{"formula": "Na2PdF6", "sg": "P-31m", "xc": "ML-DFT (r2SCAN)", "formation energy [eV per atom]": -2.3}
{"formula": "PuO2(SeO3)", "sg": "Cmmm", "xc": "ML-r2SCAN+rVV10", "formation energy [eV per atom]": -1.9}
{"formula": "a-Hf0.7La0.3O1.85 gate dielectric on germanium", "xc": "ML-r2SCAN with hybrid band edges", "remark": "a learned potential made the glass; this method failed a lab check", "conduction band discontinuity (barrier for electrons) [eV]": 2.8}
{"formula": "Ca8P5F", "sg": "I-4", "case": "(100) surface", "xc": "ML-r2SCAN+rVV10", "surface energy [J/m2]": 0.9}